Properties predicted by machine learning for materials that may not exist (not first-principles results):

At the ML-r²SCAN level, K12Pr2Mg3Ti2O16 [P-1] shows an effective mass of holes of 15.2 m₀.

At the ML-r2SCAN+rVV10 level, triclinic Si₃Ag₂H₁₆C₂₁N₆O₁₀ [P1̄] shows an effective mass of holes of 10.5 m₀.

According to ML-r2SCAN+rVV10, orthorhombic Sr₃Sb₄ [Fdd2] has an effective mass of holes of 1.06 m₀.

According to ML-r²SCAN, AgZn2WO6 [P21/c] has an effective mass of holes of 4.2 m₀.

At the ML-r2SCAN+rVV10 level, triclinic LaYH₂I₄ [P1] shows an effective mass of holes of 1.76 m₀.

According to ML-r²SCAN, monoclinic Cs₈Sn₄TeS₇ [Pm] has an effective mass of holes of 2.97 m₀.

According to ML-r2SCAN+rVV10, orthorhombic ClH₄HCO₃ [Pccn] has an effective mass of holes of 6.0 m₀.

According to ML-r²SCAN, triclinic Ag₂Mo₂Se₇ [P1̄] has an effective mass of holes of 1.48 m₀.

At the ML-r2SCAN+rVV10 level, monoclinic C₉H₈Br₂O₃ [P2₁] shows an effective mass of holes of 6.5 m₀.

At the ML-r2SCAN+U level, triclinic LiLa₇Ni₈O₁₆(O₂)₈ [P1] shows an effective mass of holes of 8.4 m₀.

At the ML-r²SCAN level, monoclinic KAg₂GaF₆ [P2₁/c] shows an effective mass of holes of 19.3 m₀.

According to ML-r2SCAN+U, trigonal MgFeHgF₆ [P312] has an effective mass of holes of 18.3 m₀.